These calculated values have been blurred a little, so none is exact

{"formula": "GaN", "sg": "P63mc", "case": "Zr interstitial, q = +2, wurtzite", "xc": "approximate r2SCAN", "migration enthalpy (within the (0 0 1) plane) [eV]": 1.84}
{"formula": "SiO2", "sg": "P3221", "case": "Pd atom at an interstitial site with charge +1, α-quartz, unpaired electrons: 1", "xc": "approximate HSE06", "diffusion barrier (along [0 0 1]) [eV]": 0.6}